1. monoclinic Al2Zr2Li4Sr4S13 (space group P2_1): ML-r2SCAN (remark: without LO-TO splitting) top zone-centre optical mode 509 cm^-1
2. Ba2ThH8 (space group Fd-3m): ML-r2SCAN (remark: without LO-TO splitting) top zone-centre optical mode 1290 cm^-1
3. orthorhombic Ga5In2Al3Cs10Te20 (space group Pmmm): ML-r2SCAN+rVV10 (remark: without LO-TO splitting) top zone-centre optical mode 343 cm^-1
4. monoclinic NiFe6Sr4SeO22 (space group Cc): ML-r2SCAN+U (remark: without LO-TO splitting) top zone-centre optical mode 809 cm^-1